A fitted model's guesses for possibly hypothetical materials.

* Na4SnPdF12 in R-3m, #166: ML-r2SCAN and HSE06 electronic permittivity 2.11
* TeSO4 in Cc: ML-r2SCAN electronic permittivity by r2SCAN 4.07
* HfP2S6 in P42/m, #84: ML-HSE06 electronic permittivity 5.25
* Y17FeMo6O36 in P1, #1: ML-HSE06 electronic permittivity 4.19
* Sr8MgSn7O16 in Cm, #8: ML-r2SCAN electronic permittivity by r2SCAN 5.07
* Ca2VF8 in C2/m, #12: ML-r2SCAN+U and HSE06 electronic permittivity 2.33
* K2Li2CeO4 in C2/m: ML-r2SCAN electronic permittivity by r2SCAN 3.37
* LiInB4O8 in C2, #5: ML-r2SCAN electronic permittivity by r2SCAN 3.02
* Cs2SnTe2Se in C2/m: ML-r2SCAN electronic permittivity by r2SCAN 4.34
* LiNiAsO4 in P4122, #91: ML-HSE06, on the structure from r2SCAN+U electronic permittivity 3.46
* NaInTe2 in Pca21: ML-r2SCAN electronic permittivity by r2SCAN 6.23
* Cu4HfS4 in I-42m, #121: ML-HSE06 electronic permittivity 6.51
* KBa(CO3)F in P-6m2: ML-r2SCAN electronic permittivity 2.42
* potassium orthovanadate (K3VO4) in Pnma, #62: ML-r2SCAN electronic permittivity by r2SCAN 2.66
* Li2Ga2SiS6 in Fdd2, #43: ML-r2SCAN electronic permittivity 4.58
* ordered In0.75Al0.25Sb in P-43m, #215: ML-r2SCAN and r2SCAN+rVV10 electronic permittivity 13.2